Neither calculated nor measured, every value below is a machine-learned model's estimate of what the named method would find. Some random noise has been added.

The ML-HSE06 result for the neutral-pair binding energy (positive when the pair is more stable than its separate neutral parts) of the nearest-neighbour pair of a single Mn atom replacing C and the Be-on-C substitution in C (Fd-3m) is about 1.9 eV.
In the case of interstitial H as a nearest neighbour of substitutional Si on the La site in rhombohedral LaAlO3, the complex binding energy (sum of the two neutral formation energies minus that of the neutral pair) from ML-HSE06 is about 3.3 eV.
Next is Nb on the Ti sublattice directly beside Bi occupying one O site in rutile TiO2, where ML-HSE06 puts the neutral-pair binding energy at 1.65 eV.
For the V_W defect next to one O atom adsorbed on the sheet in monolayer WSe2, the ML-HSE06 neutral-pair binding energy is 0.73 eV.
Applied to the Al_i defect paired with Sr substituting for W at nearest-neighbour distance in bulk 2H-WSe2, ML-HSE06 gives the binding energy (separated minus paired, all defects neutral) as 2.4 eV.
ML-HSE06 neutral-pair binding energy (positive when the pair is more stable than its separate neutral parts) for interstitial H and the Be-on-Ca substitution on neighbouring sites in CaF2: 2.19 eV.
Q: What is the ML-HSE06 binding energy (energy released when two neutral defects form a neutral pair) for a single N atom replacing O with Mo occupying one Hf site as its nearest neighbour in hafnon, HfSiO4? A: 2.60 eV.
Within ML-HSE06, the defect-pair binding energy for F on the O sublattice adjacent to the Cd-on-Zr substitution in monoclinic ZrO2 (remark: all defects neutral) comes to 4.8 eV.
In the case of the V_In defect and N occupying one As site side by side in InGaAs2, the defect binding energy (pair and separate parts all uncharged, positive means bound) from ML-HSE06 is -0.1 eV.
[ML-HSE06] The binding energy (cost of moving the two defects far apart, all species neutral) for a pair of adjacent defects in Y2O3 comprising interstitial Hf and Ta at an interstitial site is about 0.8 eV.
What does ML-HSE06 give for the binding energy of a single C interstitial adjacent to the Si-on-S substitution in WS2 (P63/mmc) (remark: all defects neutral)? about 1.3 eV.
Density functional theory with ML-HSE06 puts the binding energy (drop in energy from two distant neutral defects to one neutral pair) for an extra Mo atom between lattice sites as a nearest neighbour of a single Cr interstitial in Si2N2O (Cmc21) at about 3.31 eV.
This section concerns F at an interstitial site next to the Mg-on-Zn substitution in ZnTe, whose association energy (energy released on pairing, with all species neutral) in ML-HSE06 is 1.76 eV.
